CaCo3F8 (space group No. 2) | ML-HSE06 | predicted least direct gap 5.0 eV